| formula | symmetry | case | theory | remark | result |
|---|---|---|---|---|---|
| Pb0.5Ba0.5TiO3/PbGe0.25Ti0.75O3 heterostructure, pseudomorphic on LaScO3(001) | - | - | an ML model of a dielectric-dependent hybrid+SOC | this method failed a lab check | valence band step from PbTi0.75Ge0.25O3 to Ba0.5Pb0.5TiO3 -0.2 eV |
| glassy Al0.43Zr0.37Hf0.2O1.785 | - | - | ML-r2SCAN+rVV10 | a learned potential made the glass | density (d) 5.6 g/cm3 |
| Rh2O3(III)-type indium oxide (010) | - | from the bulk band edges | ML-r2SCAN | - | ionization potential (IP) 7.3 eV |
| In3TlF10 (100) | Pmma, #51 | from the bulk band edges | ML-r2SCAN+U | - | ionization potential (IP) 8.4 eV |
| monolayer PtS2 on Ni(100) | - | - | ML-r2SCAN+rVV10 with HSE06 band edges | this method failed a lab check | ΦBn 1.3 eV |
| CoTeS | Pm, #6 | - | ML-r2SCAN+rVV10 | - | formation energy -0.3 eV/atom |
| ReCoCa2O6 | Fm-3m, #225 | - | ML-r2SCAN+U | without LO-TO splitting | highest optical phonon frequency at Γ 825 cm⁻¹ |
| ZnPbB2O5 | C2, #5 | neutral vacant oxygen site, O-rich | ML-r2SCAN+rVV10 | - | E_form 5.2 eV |
| TiZrLa (001) | P4/nmm, #129 | - | ML-RPBE | - | DFT-RPBE adsorption energy E_ads of O -2.6 eV |
| 1L-ZrNCl on a Nb(110) electrode | - | - | ML-r2SCAN+rVV10 | - | work per unit area to rigidly separate the interface 0.8 J m-2 |
| MgPmGe (211) | I4/mmm, #139 | - | an ML model of the study of adsorption in HSE06 (starting from r2SCAN's structures) | - | HSE06 ΔE_ads(F) -2.7 eV |
| hafnium germanate | Cmmm, #65 | Ge–Hf antisite pair, charge: 0 | ML-r2SCAN | - | defect formation energy E_form of a closely spaced antisite pair 0.3 eV |
| Cr3CdO6 | P21, #4 | - | ML-r2SCAN | - | bulk modulus 182 GPa |
| Ti4GaSbO12 (101) | P21212, #18 | - | ML-RPBE | - | DFT-RPBE adsorption energy E_ads of N 2.4 eV |
| glassy Ta0.87Y0.08Sr0.05O2.345 | - | - | ML-HSE06 | a learned potential made the glass | predicted E_gap (incl. tail states) 4.6 eV |
| C6H6I2N2O | P-1, #2 | - | ML-r2SCAN+rVV10 | - | effective mass of holes 3.2 m0 |